Surrogate-model predictions

{"formula": "4H-SiC", "sg": "P63mc", "case": "Cu_i interstitial beside a vacant Si site", "xc": "ML-HSE06", "binding energy (positive if they attract) (between neutral defects) [eV]": 4.42}
{"formula": "baddeleyite-type HfO2", "case": "1NN complex of the Zr-on-Hf substitution with the H_i defect", "xc": "estimated HSE06", "neutral-state association energy [eV]": 0.21}
{"formula": "theta-aluminium oxide", "case": "vanadium in an interstitial position adjacent to vanadium in an interstitial position", "xc": "ML-HSE06 hybrid DFT", "remark": "shallow levels aren't counted", "charge-state transition level (2+/4+) referenced to the VBM [eV]": 2.64}
{"formula": "monoclinic ZrO2", "case": "In atom occupying a Zr site next to substitutional Ti on the Zr sublattice", "xc": "ML-predicted HSE06", "binding energy (attraction positive) for In_Zr(0) + Ti_Zr(0) → In_Zr–Ti_Zr(0) [eV]": 0.22}
{"formula": "wurtzite GaN", "sg": "P63mc", "case": "one Mg atom in place of a host Ga atom directly beside a single Cu atom replacing Ga", "xc": "surrogate HSE06", "binding energy in the neutral charge state [eV]": 0.37}